Predictions of a model fitted to DFT for real and hypothetical materials (not first-principles results)

β-lutetium pyrosilicate by ML-DFT-r2SCAN => rigidity modulus 68 GPa
Li6Mg3Si4H3C (R3), missing Si atom by ML-DD-RSH-CAM (remark: further charges may be stable) => E(+/0) - E_VBM 0.79 eV
amorphous Te92Hf8 oxynitride with 55% N by ML-r2SCAN with HSE06's shift (remark: a learned potential made the glass; this method failed a lab check) => estimated Tauc band gap 2.41 eV
monolayer HfSe2 supported on NbC (100) by ML-r2SCAN+rVV10 => unrelaxed work of separation W_sep 0.84 J m-2
a-Al32.5In5.6Ti1.6O60.3 by ML-DFT-r2SCAN (remark: a learned potential made the glass) => total dielectric constant (electronic + ionic) 10.0
TlInTeSe (I-4) by ML-DFT-r2SCAN => electronic contribution to the dielectric constant from r2SCAN 9.1
Hg0.3125Zn0.6875S/In0.3125Ga0.6875P on Si(001) by ML-HSE06 + SOC (remark: this method failed a lab check) => CBO (In0.3125Ga0.6875P − Hg0.3125Zn0.6875S) 0.60 eV
TlGaTeSe4 (I-4) by ML-r2SCAN+rVV10 => rigidity modulus 13.8 GPa
Sr3GeO (100) [Pnma] covered by AcBr3 (10-11) [P6_3/m] by ML-r2SCAN+rVV10 with HSE06 band edges => VBO (AcBr3 − Sr3GeO) -4.51 eV
amorphous Ge19Sb6As5Se70 by ML-r2SCAN with HSE06's shift (remark: a learned potential made the glass; this method failed a lab check) => estimated Tauc band gap 1.69 eV
LaICl2 (P2_1/m) by ML-r2SCAN and r2SCAN+rVV10 => static εr 10.2
PdHf2O6 (Pbcn) by ML-DFT-r2SCAN => rigidity modulus 79 GPa
Ta2Nb3B3 (Ibam), (141) surface by ML-DFT-r2SCAN => work function φ 4.20 eV
Cr3O4 (Pbam) by ML-PBE0 => formation energy per atom -2.19 eV atom⁻¹
NaH2As3O9 (P-6m2) by ML-r2SCAN+rVV10 => rigidity modulus 32.3 GPa
InAsSe3 (C2/m), Br incorporated on the Se sublattice, at the allowed chemical potentials that minimize its formation energy by ML-r2SCAN+rVV10 with HSE06 band edges (remark: further charges may be stable) => defect formation energy at mid-gap 0.24 eV
YCu5/c-BN (001) contact by ML-DFT-r2SCAN => interface energy 3.29 J m-2
BaMg2Zn (Cmcm) by ML-DFT-r2SCAN => rigidity modulus 15.1 GPa
Ca3Te2O9 (R-3c) by ML-DFT-HSE06 => high-frequency dielectric constant 3.22
In2S5 bilayer by ML-r2SCAN+rVV10 (remark: this method failed a lab check) => ideal work of separation 0.380 J m-2
amorphous Al42La41Zr17 oxide by ML-r2SCAN+rVV10 (remark: a learned potential made the glass) => Young's modulus 102 GPa
Ba3MgIn (Cmcm), (100) surface by an ML model of the study of adsorption in HSE06 (starting from r2SCAN's structures) => H adsorption energy (HSE06) -0.66 eV
AlSiTe3 (P-31m) by ML-r2SCAN+D4 => static εr 13.4
Ag2Cd2Se3 (I41/amd), (110) surface by ML-DFT-r2SCAN => surface formation energy 0.29 J m-2
CaLaY2As4 (P2/m) by ML-r2SCAN+rVV10, from the Fermi surface => average plasma frequency 2.83 eV
NaMg(SO4)F (C2/c) by ML-DFT-r2SCAN => static εr 7.6
ZrTi4Pt (C2/m) by ML-DFT-r2SCAN => plasma frequency ωp 3.06 eV
Mg2AsN3 (Cmc2_1), N interstitial by ML-r2SCAN with HSE06 band edges (remark: further charges may be stable) => E(+/0) - E_VBM 1.37 eV
a-B26.8Mg16.5O56.7 by ML-r2SCAN+rVV10 (remark: a learned potential made the glass) => density (d) 2.45 g/cc
amorphous Si52Al32Sc16 oxynitride with 20% N by ML-DFT-HSE06 (remark: a learned potential made the glass) => estimated Eg including tail states 4.48 eV
Ca3La3Mn4Cr3WO22 (Cc) by ML-r2SCAN+U => electron effective mass 2.23 m_e
Mg2Ge (Fm-3m), Ge migration by the interstitial mechanism, path: the easiest by ML-HSE06 on a learned potential's paths => migration energy ΔEm 1.33 eV